Predictions of a model fitted to DFT for materials that may not exist (not first-principles results)

Within an ML model of a learned potential, amorphous Ge38Se48Te14 is found to have a volumetric mass density of 4.52 g/cm^3.